A fitted model's guesses.

According to ML-DFT-r2SCAN, Ca₆Hf₄ThUGa₆Ge₆ [P-1] has a formation energy of -0.63 eV/atom. According to ML-r²SCAN+rVV10, Y₄Bi₃SbPb [P-3m1] has a formation energy of -0.98 eV/atom. At the ML-r²SCAN+rVV10 level, La4PTe3 [I4/mmm] shows a formation energy of -1.85 eV/atom. According to ML-DFT-HSE06, RhAlTeS [Cc] has a formation energy of -0.73 eV/atom.